Rough figures, taken from calculations and perturbed at random

Within approximate HSE06, La on Hf's site next to Ta on Hf's site in HfZrO4 (space group Pc) (an ordered alloy) (remark: the host may rearrange around La_Hf–Ta_Hf(+2)) is found to have a +2/+1 thermodynamic level (from VBM) of -0.37 eV.
An O atom at an interstitial site in monoclinic HfO2 was studied in approximate HSE06, where its transition level above valence band (+2/+1) equals 1.09 eV.
Al on B's site next to B on N's site in bulk hexagonal BN was studied in approximate HSE06, where its location of ε(+1/0) above the valence band edge equals 1.86 eV.
Within approximate HSE06, a complex of N at an O site and a La vacancy in hexagonal La2O3 (remark: N_O–v_La(+4) may not be converged) is found to have a +4/+2 ionization level above the VBM of 1.65 eV.
Within approximate HSE06, Be at an Al site in sapphire (Al2O3) is found to have a ε(+1/0) − E_V of 1.14 eV.
The Al_Si substitutional defect adjacent to C at a site normally held by Si in α-quartz SiO2 was studied in approximate HSE06, where its transition level for +1/0 relative to the VBM equals 0.59 eV.
Within approximate HSE06, one C atom in place of a host Si atom in the first coordination shell of the Mg_Si substitutional defect in 4H-SiC is found to have a ε(0/-1) above the valence band maximum of 0.38 eV.
C on Si's site next to C on Si's site in silicon was studied in approximate HSE06, where its -1/-2 level relative to the VBM equals 0.95 eV.
Within approximate HSE06, sulfur in place of one nitrogen atom next to a vacant nitrogen site in wurtzite AlN (space group P63mc) is found to have a transition level above valence band (+2/+1) of 3.37 eV.
Within approximate HSE06, N on O's site next to P on Si's site in zircon (ZrSiO4) is found to have a location of ε(+2/+1) above the valence band edge of 0.76 eV.
Substitutional F on the O sublattice in cubic Y2O3 was studied in approximate HSE06, where its transition level above valence band (+1/-1) equals 4.51 eV.
Within approximate HSE06, substitutional B on the Mg site and one Ti atom in place of a host Mg atom side by side in MgO (space group Fm-3m) (remark: B_Mg–Ti_Mg can rearrange into a lower defect) is found to have a thermodynamic +1/0 level above the valence band of 5.79 eV.
The first-neighbour pair formed by the V_O defect and the Nb_Zr substitutional defect in monoclinic ZrO2 was studied in approximate HSE06, where its transition level above valence band (-2/-3) equals 4.79 eV.
Within approximate HSE06, P on S's site next to Ti on Mo's site in bulk 2H-MoS2 (remark: at or just beyond a band edge in HSE06) is found to have a thermodynamic 0/-1 level above the valence band of 0.04 eV.
Within approximate HSE06, La in place of one Hf atom paired with a H atom at an interstitial site in HfSiO4 (space group I41/amd) is found to have a transition level above valence band (+1/0) of 0.55 eV.